tetragonal InGaAs2(100) [zincblende (110)] on top of cubic BaZrO3(110) was studied in ML-r2SCAN+rVV10 (remark: this method failed a lab check), where its separation work equals 1.33 J/m². Within ML-r2SCAN+rVV10, antifluorite Li2O(111) on top of cubic BaSnO3(100) (remark: this method failed a lab check) is found to have a separation work of 1.61 J/m². Within ML-r2SCAN+rVV10, I41md NbAs(103) on Fd-3m HfW2(111) (remark: this method failed a lab check) is found to have a separation work of 3.99 J/m². Within ML-r2SCAN+rVV10, tetragonal BaCu2O2(100) on top of cubic Ge(111), lattice match 2 (remark: this method failed a lab check) is found to have a separation work of 1.41 J/m². Within ML-r2SCAN+rVV10, cubic NaCl(100) on top of orthorhombic RuSb2(101) (remark: this method failed a lab check) is found to have a separation work of 0.31 J/m². wolframite InNbO4(110) on top of hexagonal NbN(10-10) was studied in ML-r2SCAN+rVV10 (remark: this method failed a lab check), where its separation work equals 1.35 J/m². Within ML-r2SCAN+rVV10, F-43m GaP(100) on Pnma Ir3Si4(100) (remark: this method failed a lab check) is found to have a separation work of 2.50 J/m². hexagonal AlB2(0001) on top of tetragonal CuAlS2(110) was studied in ML-r2SCAN+rVV10 (remark: this method failed a lab check), where its separation work equals 0.96 J/m². tetragonal Zr3Si(100) on top of trigonal SrMg2N2(10-11), lattice match 3 was studied in ML-r2SCAN+rVV10 (remark: this method failed a lab check), where its separation work equals 1.78 J/m². Pm-3n W(111) on I41md TaP(101), fit 4 was studied in ML-r2SCAN+rVV10 (remark: this method failed a lab check), where its separation work equals 4.98 J/m². tetragonal ZrS(001) on top of tetragonal K2PdCl4(100) was studied in ML-r2SCAN+rVV10 (remark: this method failed a lab check), where its separation work equals 0.25 J/m². Within ML-r2SCAN+rVV10, hexagonal Zr5Al3C(0001) on top of tetragonal BaTiO3(110), lattice match 2 (remark: this method failed a lab check) is found to have a separation work of 2.16 J/m².